Neural-network predictions for materials that may not exist (not simulated directly).

[ML-r2SCAN+rVV10] PtTe contact to 1L-PtSe2: work of adhesion W_adh for rigid separation = 0.4 J/m^2
[ML-r2SCAN+rVV10] NbSe2 contact to 1L-HfS2: work of adhesion W_adh for rigid separation = 0.3 J/m^2
[ML-r2SCAN+rVV10] Cu(111) contact to 1L-GeS: work of adhesion W_adh for rigid separation = 1.1 J/m^2
[ML-r2SCAN+rVV10] NbN(100) contact to 1L-TiS3: work of adhesion W_adh for rigid separation = 2.4 J/m^2
[ML-r2SCAN+rVV10] monolayer antimonene on Pb(111): work of adhesion W_adh for rigid separation = 0.4 J/m^2
[ML-r2SCAN+rVV10] TiN(110) contact to 1L-SnS2: work of adhesion W_adh for rigid separation = 4.4 J/m^2
[ML-r2SCAN+rVV10] NiSi2(110) contact to 1L-WSi2N4: work of adhesion W_adh for rigid separation = 0.3 J/m^2
[ML-r2SCAN+rVV10] Ti3C2Cl2 contact to 1L-HfSe2: work of adhesion W_adh for rigid separation = 0.2 J/m^2
[ML-r2SCAN+rVV10] monolayer MoTe2 on Ag(110): work of adhesion W_adh for rigid separation = 0.8 J/m^2
[ML-r2SCAN+rVV10] Re(0001) contact to 1L-antimonene: work of adhesion W_adh for rigid separation = 1.6 J/m^2
[ML-r2SCAN+rVV10] Ru(11-20) contact to 1L-GeSe: work of adhesion W_adh for rigid separation = 5.0 J/m^2
[ML-r2SCAN+rVV10] monolayer arsenene on TaC(100): work of adhesion W_adh for rigid separation = 0.9 J/m^2
[ML-r2SCAN+rVV10] monolayer SnS on Ru(0001): work of adhesion W_adh for rigid separation = 2.3 J/m^2
[ML-r2SCAN+rVV10] monolayer Sb2Te3 on Ag(110): work of adhesion W_adh for rigid separation = 0.9 J/m^2
[ML-r2SCAN+rVV10] PdBi2 contact to 1L-SnSe: work of adhesion W_adh for rigid separation = 0.5 J/m^2
[ML-r2SCAN+rVV10] Ti3C2Cl2 contact to 1L-BiOBr: work of adhesion W_adh for rigid separation = 0.2 J/m^2
[ML-r2SCAN+rVV10] monolayer GeS on As(01-12): work of adhesion W_adh for rigid separation = 0.4 J/m^2
[ML-r2SCAN+rVV10] TiC(100) contact to 1L-arsenene: work of adhesion W_adh for rigid separation = 0.6 J/m^2
[ML-r2SCAN+rVV10] Mo(110) contact to 1L-α-In2Se3 (tetrahedral In down): work of adhesion W_adh for rigid separation = 5.2 J/m^2
[ML-r2SCAN+rVV10] Ir(100) contact to 1L-SnS: work of adhesion W_adh for rigid separation = 2.9 J/m^2
[ML-r2SCAN+rVV10] monolayer phosphorene on Cr(110): work of adhesion W_adh for rigid separation = 5.0 J/m^2
[ML-r2SCAN+rVV10] HfSiS contact to 1L-MoSSe (Se side down): work of adhesion W_adh for rigid separation = 0.3 J/m^2
[ML-r2SCAN+rVV10] NbS2 contact to 1L-PdSe2: work of adhesion W_adh for rigid separation = 0.3 J/m^2
[ML-r2SCAN+rVV10] TiN(110) contact to 1L-MoSi2N4: work of adhesion W_adh for rigid separation = 0.8 J/m^2